Output of a DFT surrogate for real and hypothetical materials (not first-principles results).

ML-DFT-r2SCAN predicts that C$_{9}$H$_{11}$N$_{3}$O$_{2}$S [P$\bar{1}$, no. 2] has an α$_{V}$/3 at room temperature of 22.0 ppm/K.